Within ML-r²SCAN+rVV10 with HSE06 band edges, a TiAl(101)/BaHfN2(001) stack (remark: this method failed a lab check) is found to have a ΦBn of 0.73 eV.

An isolated Si impurity in rhombohedral tin in R-3m was studied in ML-r²SCAN+rVV10, where its dissolution energy from the elemental solute equals 0.93 eV.